Compound, Space group, Case, Theory, Result
Cu3 Ga2 Nb1 O7, Pnma, temperature: 300, ML-DFT-r2SCAN, "lattice contribution to the thermal conductivity at 300 K (directional average, single isotope per element, r2SCAN + BTE) 4 W/(m·K)"
Fe1 O6 Sb1 W1, P42nm, at 300 K, ML-r2SCAN+U, monoisotopic lattice thermal conductivity 9 W/(m·K)
Be1 Cd1 K4 Sn2 Te8, Cc, temperature: 300, ML-r2SCAN+rVV10, "lattice contribution to the thermal conductivity at 300 K (directional average, single isotope per element, r2SCAN + BTE) 0.3 W/(m·K)"
F2 Fr1 Li1, C2/c, at 300 K, ML-DFT-r2SCAN, monoisotopic lattice thermal conductivity 1.0 W/(m·K)